A fitted model's guesses for possibly hypothetical materials (not calculations).

## orthorhombic Cu2IrNb3 (Cmmm)
ML-r²SCAN results
avg. Im ε_inter for λ from 800 to 2500 nm: 54.8

## monoclinic F4Y5 (C2/m)
ML-r²SCAN results
avg. Im ε_inter for λ from 800 to 2500 nm: 13.4

## orthorhombic In4IrPdSr2 (Amm2)
ML-r²SCAN results
avg. Im ε_inter for λ from 800 to 2500 nm: 32.3

## Y6Ir5Ag (Immm)
ML-r²SCAN results
avg. Im ε_inter for λ from 800 to 2500 nm: 46.7